Machine-learning estimates, not calculations

According to ML-predicted r2SCAN, Mn hopping via vacancies in GaN (P63mc) (wurtzite, on Ga's site, paired with a vacancy of Ga, charge -3) has a diffusion barrier of 2.1 eV. According to ML-HSE06, a N_i interstitial beside Ti substituting for In in bixbyite In2O3 has a binding energy (positive if they attract) (Ti_In(+1) + N_i(+2) → Ti_In–N_i(+3)) of -0.39 eV. At the surrogate HSE06 level, Sb substituting for Ga with the P vacancy as its nearest neighbour in zinc-blende GaP shows a binding energy (attraction positive) for Sb_Ga(0) + v_P(-2) → Sb_Ga–v_P(-2) of 1.98 eV. At the ML-predicted HSE06 level, the Fe_Mo-N_S complex in 2H-MoS2 shows a charge-conserving binding energy for Fe_Mo(0) + N_S(0) → Fe_Mo–N_S(0) of 0.08 eV. At the estimated r2SCAN level, diffusing Fe interstitials [+2] in SnO2 (rutile) shows a hopping barrier for long-range diffusion of 0.58 eV. According to ML-HSE06, Ag on the Hf sublattice and Lu occupying one Hf site side by side in HfZrO4 (Pc) (an ordered alloy) has a fixed-charge binding energy for Ag_Hf(0) + Lu_Hf(0) → Ag_Hf–Lu_Hf(0) of 0.81 eV. According to ML-r2SCAN, Ga on C moving with a neighbouring V_C in TaC (rock-salt) has a rate-limiting migration barrier of 4.41 eV. According to surrogate HSE06, the Cl_N-V_Si complex in sinoite (Si2N2O) (remark: shallow levels aren't counted) has a (+1/0) level measured from the valence band maximum of 2.3 eV. According to ML-predicted HSE06, a complex of substitutional Y on the Hf site and one Co atom in an interstitial position at nearest-neighbour separation in HfO2 (Pca21) has a binding energy for E_F pinned at the conduction band's bottom of -0.01 eV. At the ML-HSE06 level, the Li_Al-Mn_Al pair in wurtzite AlN shows a neutral complex dissociation energy of 1.6 eV. At the ML-predicted HSE06 level, the La_Sc-Zn_Sc complex in cubic Sc2O3 (remark: shallow levels aren't counted) shows a ε(0/-1) above the valence band maximum of 1.14 eV. At the ML-HSE06 level, one O atom in place of a host P atom next to Sc on the In sublattice in zinc-blende InP (remark: shallow levels aren't counted) shows an energy of the +1/0 transition above the valence band top of 1.15 eV.